Approximate values from a learned model (not calculations).

ML-r²SCAN run on Dy5Ir4Si10 (space group P4/mbm) finished: imaginary dielectric function ε2 (interband only) at 0.75 eV = 36.3
ML-r²SCAN run on La4Ag3P4Pt9 (space group C2/m) finished: imaginary dielectric function ε2 (interband only) at 0.75 eV = 35.2
ML-r²SCAN run on La-Zn-In-Au compound La3Zn3In4Au19 (space group P6/mmm) finished: imaginary dielectric function ε2 (interband only) at 0.75 eV = 67
ML-r²SCAN run on Ba-Sr-In compound Ba6Sr3In (space group P2_1/m) finished: imaginary dielectric function ε2 (interband only) at 0.75 eV = 35.6
ML-r²SCAN run on La8Ga9Si2Ag4 (space group P6_3/mcm) finished: imaginary dielectric function ε2 (interband only) at 0.75 eV = 38.8
ML-r²SCAN run on YMg11Mn (space group C2/m) finished: imaginary dielectric function ε2 (interband only) at 0.75 eV = 70
ML-r²SCAN run on Cu-Pt-Ga-Al compound Cu3PtGa3Al (space group R3) finished: imaginary dielectric function ε2 (interband only) at 0.75 eV = 37.7
ML-r²SCAN run on V-Ta-Nb compound V3Ta2Nb3 (space group P6_3/mcm) finished: imaginary dielectric function ε2 (interband only) at 0.75 eV = 71
ML-r²SCAN run on lanthanum manganese rhodium iodide (LaMnRh2I) (space group P4/mmm) finished: imaginary dielectric function ε2 (interband only) at 0.75 eV = 17.4
ML-r2SCAN+rVV10 run on barium palladium hafnium selenide (BaPdHfSe3) (space group P2_1/m) finished: imaginary dielectric function ε2 (interband only) at 0.75 eV = 1.23
ML-r²SCAN run on lanthanum aluminum oxide (La3AlO) (space group Pm-3m) finished: imaginary dielectric function ε2 (interband only) at 0.75 eV = 22.0
ML-r²SCAN run on rhenium manganese germanide (ReMnGe2) (space group Pmc2_1) finished: imaginary dielectric function ε2 (interband only) at 0.75 eV = 32.1